Surrogate-model predictions

* CaMg2As2(10-11) (P-3m1)/Ba3P14(010) (P21/c): ML-estimated r2SCAN+rVV10 work of separation 0.4 J/m²
* La(100) (Fm-3m)/LuMg(100) (Pm-3m): ML-estimated r2SCAN+rVV10 work of separation 2.31 J/m²
* AuSn(0001) (P63/mmc)/HfH2(101) (I4/mmm): ML-estimated r2SCAN+rVV10 work of separation 2.09 J/m²
* Ir(100) (Fm-3m)/ZrTe3(10-1) (P21/m): ML-estimated r2SCAN+rVV10 work of separation 2.77 J/m²
* YCu5(10-10) (P6/mmm)/IrO2(100) (P42/mnm): ML-estimated r2SCAN+rVV10 work of separation 4.26 J/m²
* ZrTe(10-10) (P-6m2)/InGaSb2(100) (P-4m2) [zincblende (110)]: ML-estimated r2SCAN+rVV10 (remark: this method failed a lab check: work of separation) work of separation 0.31 J/m²
* TaAs(103) (I41md)/PdCoO2(01-12) (R-3m): ML-estimated r2SCAN+rVV10 work of separation 1.46 J/m²
* Pd4Se(110) (P-421c)/CaPtF6(01-12) (R-3): ML-estimated r2SCAN+rVV10 (remark: this method failed a lab check: work of separation) work of separation 0.84 J/m²
* WSi2(001) (I4/mmm)/ZnO(10-10) (P63mc): ML-estimated r2SCAN+rVV10 (remark: this method failed a lab check: work of separation) work of separation 2.41 J/m²
* TaN(10-11) (P-6m2)/MnF2(100) (P42/mnm): ML-estimated r2SCAN+rVV10 (remark: this method failed a lab check: work of separation) work of separation 2.25 J/m²
* ScPt3(111) (Pm-3m)/Ag(111) (Fm-3m): ML-estimated r2SCAN+rVV10 work of separation 3.05 J/m²
* CuMnAs(001) (P4/nmm)/Cu3Al(021) (Pmmn): ML-estimated r2SCAN+rVV10 work of separation 3.12 J/m²
* WC(10-11) (P-6m2)/Pt3Ge(112) (I4/mcm): ML-estimated r2SCAN+rVV10 work of separation 4.22 J/m²
* V5Si3(100) (I4/mcm)/IrF3(10-11) (R-3c): ML-estimated r2SCAN+rVV10 (remark: this method failed a lab check: work of separation) work of separation 4.52 J/m²
* Pt(111) (Fm-3m)/Pd(100) (Fm-3m): ML-estimated r2SCAN+rVV10 work of separation 3.67 J/m²
* ScGe2(021) (Cmcm)/NbSb2(001) (C2/m): ML-estimated r2SCAN+rVV10 work of separation 2.27 J/m²